Estimates for ideal, clean interfaces

- orthorhombic ScGe(111) on top of orthorhombic P(010): ML-predicted r2SCAN+rVV10 (remark: this method failed a lab check: work of separation) work of interfacial separation 0.93 J m-2